Surrogate-model predictions

Crystal, Space group, System, Method, Remark, Result
diamond cubic Si, Fd-3m, K on Si's site next to P on Si's site, ML-estimated HSE06, -, binding energy of the 0 complex 1.51 eV
θ-Al2O3, C2/m, single Cl interstitial next to Cu at an interstitial site, estimated HSE06, -, binding energy (attraction positive) for Cl_i(+1) + Cu_i(+2) → Cl_i–Cu_i(+3) -0.65 eV
monoclinic HfO2, P21/c, K at an interstitial site and the F-on-O substitution side by side, ML-predicted HSE06, shallow levels aren't counted, transition level above valence band (+2/0) 5.09 eV
3C-SiC, F-43m, one Cl atom in place of a host C atom with Cl substituting for C as its nearest neighbour, ML-predicted HSE06, -, binding energy (positive if they attract) (Cl_C(+1) + Cl_C(+1) → Cl_C–Cl_C(+2)) 0.23 eV
wurtzite GaN, P63mc, Ag_Ga-Mg_Ga pair, ML-estimated HSE06, -, complex binding energy for total charge 0 0.56 eV